| Compound | Symmetry | Functional | Bulk modulus B [GPa] |
|---|---|---|---|
| RhLiGe4 | I4/mcm | ML-r²SCAN+rVV10 | 101 |
| Zn4La7GeSe4 | C2/m | ML-r²SCAN+rVV10 | 63 |
| LuCuO3 | P21/c | ML-r²SCAN+U | 155 |
| Se2O3 | R-3c | ML-r²SCAN+U | 27.7 |
| Pd2La3Ge3 | Cmcm | ML-r²SCAN | 79 |
| Ni5SrP2 | P-421m | ML-r²SCAN | 136 |
| CdSr2O2I2 | P21/c | ML-r²SCAN+rVV10 | 34.4 |
| Ru3ThSi2 | P63/mcm | ML-r²SCAN | 205 |
| Al3DyO6 | C2/c | ML-r²SCAN | 178 |
| Hf5AuSb3 | P63/mcm | ML-r²SCAN | 134 |
| Pt3Mn2La | P6/mmm | ML-r²SCAN | 142 |
| Ag2Ta7C6 | P63/mmc | ML-r²SCAN | 245 |
| YHf3Co8 | R3m | ML-r²SCAN | 161 |
| ZnNi3RuC | C2/m | ML-r²SCAN | 220 |
| erbium orthovanadate | I41/amd | ML-r²SCAN | 151 |
| Al12CoCr | Amm2 | ML-r²SCAN | 108 |
| ScLa6Cs3S12 | Pc | ML-r²SCAN+rVV10 | 47.0 |
| InAg3Te3 | I422 | ML-r²SCAN | 39.9 |
| Ca11MnCo3MoO24 | P1 | ML-r²SCAN+U | 126 |
| CuSr2O2I2 | F-43m | ML-r²SCAN+U | 38.3 |
| Mg2Ba2P3 | C2/m | ML-r²SCAN+rVV10 | 51.2 |
| Sn6Ti4Ta11Hf9P2 | P-43m | ML-r²SCAN | 151 |
| Rh3CuSe5 | C222 | ML-r²SCAN+rVV10 | 115 |
| PtAg2Er | P4/mmm | ML-GGA-PBEsol | 125 |